Properties predicted by machine learning for real and hypothetical materials (not calculations).

Compound, Symmetry, Theory, Predicted E_g (with SOC) [eV]
Nb2AuMg, P4/mmm, ML-r2SCAN, 0.00